compound & symmetry & theory & remark & result \\
\hline
Zn0.5625Cd0.4375S/GaAs0.125Sb0.875 on In0.525Ga0.475P(001) & - & ML-HSE06 with spin–orbit coupling & this method failed a lab check & conduction band lineup (GaAs0.125Sb0.875 measured from Zn0.5625Cd0.4375S) 0.3 eV \\
O8 Rb4 Tl1 Y3 & R-3m & ML-r²SCAN & - & electron band mass 0.5 m0 \\